# Learned estimates of DFT results for possibly hypothetical materials (not first-principles results)

Within ML-r2SCAN+U, RhFe(SeO₄)₃ [Cc] is found to have a mh of 12.1 m0. (H₃O)LiSO₄ [Pna2₁] was studied in ML-r²SCAN, where its ΔHf equals -1.49 eV atom⁻¹. Within ML-r2SCAN+rVV10, Zr₂Te₅ [C2/m] is found to have an estimated band-gap energy of 0.00 eV. Within ML-r²SCAN, a HfGa₃ contact on Si(100), with Pd segregation is found to have an interfacial energy of 0.73 J/m^2. Li₄Br₃F [P4/mbm] was studied in ML-r²SCAN, where its electron band mass equals 0.43 m0. Within ML-HSE06+SOC, an In₀.₆₂₅Al₀.₀₆₂₅Ga₀.₃₁₂₅Sb/In₀.₃₁₂₅Al₀.₆₈₇₅Sb heterostructure (substrate: GaAs₀.₁₂₅Sb₀.₈₇₅(001)) (remark: this method failed a lab check) is found to have a valence band offset Ev(In₀.₆₂₅Al₀.₀₆₂₅Ga₀.₃₁₂₅Sb) − Ev(In₀.₃₁₂₅Al₀.₆₈₇₅Sb) of 0.35 eV. Be₂₄Pd₃Pt₆W₂ [P-3m1] was studied in ML-r²SCAN, where its G equals 124 GPa. Within ML-r2SCAN+rVV10, the (110) surface of HgCaSe2 [Pmc21] is found to have a surface energy σ of 0.43 J/m^2. a RhBi contact on Ge(111) was studied in ML-r2SCAN with HSE06 band edges (remark: this method failed a lab check), where its Schottky barrier to the conduction band equals 0.66 eV. Within ML-r2SCAN+U, NaMn₂Mo₂O₁₀H₃ [C2/m] is found to have a mh of 7.1 m0. Within ML-r²SCAN, the (100) HfGe₂O₆ surface [C2/c] is found to have a surface energy σ of 0.84 J/m^2. Within ML-r²SCAN, the (11-20) surface of CdSe [P63mc] is found to have an ionization potential of 6.01 eV. Lu₂TeW₂O₁₀ [I4₁/a] (at a temperature of 300 K) was studied in ML-r²SCAN, where its lattice thermal conductivity κl in the absence of isotopic disorder equals 2.49 W/(m K). Within ML-r2SCAN+U, Rb3Sn(PO4)2 [P-3m1] is found to have an estimated band-gap energy of 0.64 eV. Within ML-r²SCAN, lithium disulfide [P4₂/mnm] is found to have a G of 13.7 GPa. Within ML-HSE06, cubic perovskite rubidium strontium fluoride is found to have an estimated band-gap energy of 7.78 eV. a LaAlO₃/PbZr₀.₂₅Ge₀.₇₅O₃ heterostructure (substrate: SrTiO₃(001)) was studied in an ML model of a dielectric-dependent hybrid+SOC (remark: this method failed a lab check), where its conduction band offset Ec(PbZr₀.₂₅Ge₀.₇₅O₃) − Ec(LaAlO₃) equals -1.44 eV. Within ML-r2SCAN+rVV10, Re(0001) on TiB(210) (FeB structure) (remark: this method failed a lab check) is found to have an ideal work of separation of 4.90 J/m^2. MgMnB₁₄ [Imma] was studied in ML-r²SCAN, where its Drude plasma frequency equals 1.24 eV. Within ML-r²SCAN, Ba₂₁Hf₄Cd₈Ga₃ [P6₃/mmc] is found to have a Drude plasma frequency of 1.09 eV. the monoclinic CuAl(10-1)/orthorhombic SrV₂O₆(100) interface, lattice match 2 was studied in ML-r2SCAN+rVV10 (remark: this method failed a lab check), where its ideal work of separation equals 1.36 J/m^2. amorphous Ge46Sb20Te34 was studied in ML-r2SCAN+D3 (remark: a learned potential made the glass), where its estimated band gap (tail states excluded) equals 0.98 eV. Hf₂₄Ge₇O₆₀(CO₄) [P-42m] was studied in ML-r²SCAN, where its mh equals 6.3 m0. Within ML-HSE06+SOC, an In₀.₁₂₅Al₀.₈₁₂₅Ga₀.₀₆₂₅N/In₀.₀₆₂₅Al₀.₉₃₇₅N heterostructure (substrate: Al₀.₃₇₅Ga₀.₆₂₅N(0001)) (remark: this method failed a lab check) is found to have a conduction band offset Ec(In₀.₀₆₂₅Al₀.₉₃₇₅N) − Ec(In₀.₁₂₅Al₀.₈₁₂₅Ga₀.₀₆₂₅N) of 0.46 eV.